Properties predicted by machine learning for materials that may not exist (not first-principles results).

ML-r2SCAN+rVV10 with HSE06 band edges predicts that Pmmn Ag3Sn(100) on R-3 La4Ti3O12(0001) (remark: this method failed a lab check) has a Schottky barrier Φn of 1.16 eV. ML-DFT-r2SCAN gives Zn0.45Ga0.39Sn0.16O1.35 glass (remark: a learned potential made the glass) a static dielectric constant of 13.0. ML-r2SCAN+rVV10 predicts that ZnBa2Ge2OS6 [P-421m] has a ΔHf of -1.46 eV atom⁻¹. ML-r2SCAN+rVV10 gives SnInF3 [P21/m] a hole effective mass of 1.02 m₀. ML-r2SCAN with HSE06 band edges gives the InP(110)/Ru2B3 interface (remark: this method failed a lab check) a Schottky barrier Φn of 0.21 eV. ML-r2SCAN+rVV10 gives the (110) face of RuBrF4 [P1] an ionization potential of 7.96 eV. ML-r2SCAN+rVV10 predicts that Te0.61Sb0.21Ge0.18 glass (remark: a learned potential made the glass) has a Young's modulus of elasticity of 22.2 GPa. ML-HSE06+SOC gives the Al0.1875In0.8125P/Ga0.6875Al0.3125As interface, pseudomorphic on AlAs(001) (remark: this method failed a lab check) a CBM of Al0.3125Ga0.6875As relative to In0.8125Al0.1875P of 0.13 eV. ML-r2SCAN+rVV10 gives the 1L HfSe2/Cu3Au(111) interface an unrelaxed work of separation W_sep of 0.75 J/m^2. ML-r2SCAN+rVV10 predicts that Zr0.62Te0.38O2 glass (remark: a learned potential made the glass) has a ΔE_form of -2.67 eV atom⁻¹. ML-DFT-r2SCAN gives Ag3Co7 [C2/m] a ħω_p of 6.18 eV. ML-DFT-r2SCAN gives the (101) face of W2Ti2C3 [C2/m] a γ_surf of 2.22 J/m^2. ML-DFT-r2SCAN gives Sr3SiP3F [C2/c] a hole effective mass of 1.42 m₀. ML-HSE06+SOC gives the Ga0.5In0.5P/Ga0.25Al0.75As interface, pseudomorphic on GaAs(001) (remark: this method failed a lab check) a VBM of In0.5Ga0.5P relative to Al0.75Ga0.25As of -0.06 eV. ML-DFT-r2SCAN predicts that LaCu4Re8 [I4/mmm] has a ħω_p of 3.38 eV. ML-DD-RSH-CAM gives antisite Se on the Bi sublattice (SeBi) in GeBi4Se8 [F-43m] (remark: further charges may be stable) a (0/−) CTL above the VBM of 0.74 eV. ML-DFT-HSE06 gives In2SiSeS2 [C2/m] an estimated energy band gap of 1.41 eV. ML-HSE06+SOC gives the CdTe0.4375S0.5625/Ga0.625Al0.375Sb interface, pseudomorphic on InAs0.4375P0.5625(001) (remark: this method failed a lab check) a CBM of Al0.375Ga0.625Sb relative to CdS0.5625Te0.4375 of 0.86 eV. ML-HSE06+SOC gives In0.875Al0.125As/GaAs0.3125Sb0.6875 on AlSb(001) (remark: this method failed a lab check) a VBM of In0.875Al0.125As relative to GaAs0.3125Sb0.6875 of -0.52 eV. ML-r2SCAN+rVV10 predicts that the Cu2O(111)/In(101) interface (remark: this method failed a lab check) has a work of interfacial separation per unit area of 1.31 J/m^2. ML-r2SCAN+rVV10 predicts that GeS2 [P-3m1] has an average linear thermal expansion coefficient at 300 K of 13.2 ppm/K. ML-DFT-HSE06 gives Cd2LiAtO6 [C2/m] an estimated energy band gap of 2.02 eV. ML-r2SCAN+rVV10 predicts that the (11-22) face of Sr5As3H [P63/mcm] has a γ_surf of 0.81 J/m^2. ML-r2SCAN+rVV10 with HSE06 band edges gives Fm-3m BaTe(100) on C2/c Nb2O5(100) a VBM of BaTe relative to Nb2O5 of 3.38 eV. ML-r2SCAN on a learned potential's paths gives Ag migration by the vacancy mechanism in Ag2CdSiS4 [Pmn21] (charge: 1, path: the easiest) a migration barrier of 0.50 eV. ML-DFT-r2SCAN predicts that the (001) face of Bi2HoO4Br [P4/mmm] has a γ_surf of 0.37 J/m^2. an ML model of a dielectric-dependent hybrid+SOC gives the β-In0.5Al1.5O3/β-AlGa0.5In0.5O3 interface, pseudomorphic on β-Al1.25In0.25Ga0.5O3(−201) (remark: this method failed a lab check) a CBM of β-AlIn0.5Ga0.5O3 relative to β-Al1.5In0.5O3 of -0.71 eV. ML-r2SCAN+rVV10 gives C2/m Sb2AsS2(20-1) on R3m GeTe(11-20) (remark: this method failed a lab check) an interface separation energy of 0.35 J/m^2. ML-r2SCAN+rVV10 gives BiMgNa [P4/nmm] a ΔHf of -0.51 eV atom⁻¹. ML-DFT-r2SCAN predicts that an amorphous SiO2–HfO2 dielectric stack incorporating a layer of Gd–Be–O with cation fractions of 75% Gd and 25% Be (remark: a learned potential made the glass; this method failed a lab check; the HfO2 is largely crystalline) has a Vth shift of -0.352 V. ML-r2SCAN+rVV10 with HSE06 band edges predicts that the 4H-structured SiC(10−10)/Ti(0001) interface has a Schottky barrier Φn of 1.38 eV. ML-DFT-r2SCAN predicts that a neutral vacancy on the O sublattice (VO) in orthorhombic BaSiO3 (O-rich chemical potentials) has a formation enthalpy of 5.68 eV.